At the ML-r2SCAN+rVV10 level, Cs2PrPo2Br in P-3m1 shows a conduction-band effective mass of 0.56 m_0. According to ML-DFT (PBEsol), Ba2Pd9Au3(1 1 0) in C2/c has a workfunction of 3.70 eV. According to ML-r2SCAN meta-GGA, SrCaInN in Cmcm has a bulk modulus B_0 of 44.0 GPa. At the ML-RPBE level, Pr2RuIrSi2(0 0 1) in P-4m2 shows a RPBE adsorption energy of H of -0.12 eV. At the ML-HSE06 + spin-orbit coupling level, the junction between Si0.8125Ge0.1875 and Si0.65625Ge0.34375, (001) orientation, at the in-plane lattice constant of Si0.5Ge0.5 (remark: this method failed a lab check) shows a ΔE_c (Si0.65625Ge0.34375 relative to Si0.8125Ge0.1875) of 0.15 eV. According to ML-r2SCAN meta-GGA, the (13-2) surface of Li2SnS3 in C2/c (from the bulk band edges) has an E_vac − E_VBM of 6.12 eV. At the ML-r2SCAN+rVV10 level, KBaHgAs in F-43m (T = 300 K) shows a κ_lat without phonon-isotope scattering of 0.69 W/m-K. According to ML-r2SCAN+rVV10, the (011) surface of YAgCd2 in Cmcm has a workfunction of 3.87 eV.